Estimates from a network trained on simulations for known or invented materials (not simulated directly).

According to ML-r2SCAN+rVV10, La3AgGeSe7 [P63] has a heat capacity per unit mass at constant volume and 298 K of 0.25 J g⁻¹ K⁻¹.
At the ML-r2SCAN+U level, Cs8BaSr7Cr8F48 [P21/c] shows a heat capacity per unit mass at constant volume and 298 K of 0.49 J g⁻¹ K⁻¹.
At the ML-r²SCAN level, Sr2B2O5 [P21/c] shows a heat capacity per unit mass at constant volume and 298 K of 0.54 J g⁻¹ K⁻¹.
According to ML-r2SCAN+U, Mg2AlNbO6 [R3] has a heat capacity per unit mass at constant volume and 298 K of 0.68 J g⁻¹ K⁻¹.
At the ML-r²SCAN level, Mn3PdSc [Pm-3m] shows a heat capacity per unit mass at constant volume and 298 K of 0.37 J g⁻¹ K⁻¹.
At the ML-r2SCAN+U level, HfU2SnP2S9O4 [Cmce] shows a heat capacity per unit mass at constant volume and 298 K of 0.33 J g⁻¹ K⁻¹.
At the ML-r2SCAN+U level, Na6Sc2MnGe4TeO18 [C2/c] shows a heat capacity per unit mass at constant volume and 298 K of 0.62 J g⁻¹ K⁻¹.
At the ML-r2SCAN+rVV10 level, PdHf2S6 [P-1] shows a heat capacity per unit mass at constant volume and 298 K of 0.30 J g⁻¹ K⁻¹.